Values estimated by a neural network for real and hypothetical materials (not simulated directly)

Q: What does ML-r2SCAN with HSE06's shift give for melt-quenched amorphous Zn–Al–O (40.4 at.% Zn, 7.7 at.% Al and 51.9 at.% O) (remark: a learned potential made the glass; this method failed a lab check)?
A: The predicted Tauc gap is 2.51 eV.

Q: What does ML-r2SCAN with HSE06's shift give for melt-quenched amorphous Si–Ti–Ta–O (18.7 at.% Si, 11.5 at.% Ti, 2.6 at.% Ta and 67.1 at.% O) (remark: a learned potential made the glass; this method failed a lab check)?
A: The predicted Tauc gap is 4.65 eV.